Surrogate-model predictions

With ML-r²SCAN+rVV10, we obtain for a film of α-MoGe2 (100) on orthorhombic Ag2BaSnSe4 (010) (remark: this method failed a lab check: work of separation) an ideal work of separation of 1.36 J m⁻².

With ML-r²SCAN+rVV10, we obtain for a film of orthorhombic NbB (001) on tetragonal ScVO4 (100) (remark: this method failed a lab check: work of separation) an ideal work of separation of 1.49 J m⁻².

Calculations on P-4m2 InGaP2(112) [zincblende (110)] on Pm-3m CsHgF3(110) with ML-r²SCAN+rVV10 yield an ideal work of separation of 1.35 J m⁻².

With ML-r²SCAN+rVV10, we obtain for a film of trigonal Ag2F (01-11) on tetragonal FeNi (001) an ideal work of separation of 2.53 J m⁻².